monolayer HfS2 on Zn(0001)
functional: ML-r2SCAN+rVV10
Wad (unrelaxed): 0.47 J/m²

VN (100)/single-layer antimonene
functional: ML-r2SCAN+rVV10
Wad (unrelaxed): 0.56 J/m²

Fe (110)/single-layer Sb2Te3
functional: ML-r2SCAN+rVV10
Wad (unrelaxed): 2.26 J/m²

AuIn2 (111)/single-layer SnS
functional: ML-r2SCAN+rVV10
Wad (unrelaxed): 0.59 J/m²

Rh (100)/single-layer HfS2
functional: ML-r2SCAN+rVV10
Wad (unrelaxed): 2.02 J/m²

NiSi2 (111)/single-layer BiOI
functional: ML-r2SCAN+rVV10
Wad (unrelaxed): 0.28 J/m²

AuIn2 (111)/single-layer GeS
functional: ML-r2SCAN+rVV10
Wad (unrelaxed): 0.59 J/m²

monolayer WSi2N4 on Ta(100)
functional: ML-r2SCAN+rVV10
Wad (unrelaxed): 0.81 J/m²

monolayer MoSi2N4 on Sn(100)
functional: ML-r2SCAN+rVV10
Wad (unrelaxed): 0.32 J/m²

monolayer MoSSe (S side down) on Sc(0001)
functional: ML-r2SCAN+rVV10
Wad (unrelaxed): 3.03 J/m²

monolayer WSe2 on RhTe2
functional: ML-r2SCAN+rVV10
Wad (unrelaxed): 0.32 J/m²

Ti3C2Cl2/single-layer MoSSe (S side down)
functional: ML-r2SCAN+rVV10
Wad (unrelaxed): 0.29 J/m²

monolayer ZrSe3 on Pb(110)
functional: ML-r2SCAN+rVV10
Wad (unrelaxed): 0.79 J/m²

PtTe/single-layer SnSe2
functional: ML-r2SCAN+rVV10
Wad (unrelaxed): 0.31 J/m²

Rh (111)/single-layer WS2
functional: ML-r2SCAN+rVV10
Wad (unrelaxed): 1.45 J/m²

monolayer α-In2Se3 (tetrahedral In down) on Al(111)
functional: ML-r2SCAN+rVV10
Wad (unrelaxed): 0.32 J/m²

monolayer α-In2Se3 (octahedral In down) on Ti2CCl2
functional: ML-r2SCAN+rVV10
Wad (unrelaxed): 0.24 J/m²

NiTe2/single-layer Sb2Te3
functional: ML-r2SCAN+rVV10
Wad (unrelaxed): 0.31 J/m²

monolayer ZrS3 on Ni(100)
functional: ML-r2SCAN+rVV10
Wad (unrelaxed): 3.82 J/m²

PdBi2/single-layer ZrNCl
functional: ML-r2SCAN+rVV10
Wad (unrelaxed): 0.29 J/m²

monolayer antimonene on HfSiS
functional: ML-r2SCAN+rVV10
Wad (unrelaxed): 0.28 J/m²

In (001)/single-layer MoSSe (Se side down)
functional: ML-r2SCAN+rVV10
Wad (unrelaxed): 0.41 J/m²

Pt (100)/single-layer SnSe
functional: ML-r2SCAN+rVV10
Wad (unrelaxed): 2.66 J/m²

Ag (100)/single-layer α-In2Se3 (tetrahedral In down)
functional: ML-r2SCAN+rVV10
Wad (unrelaxed): 0.56 J/m²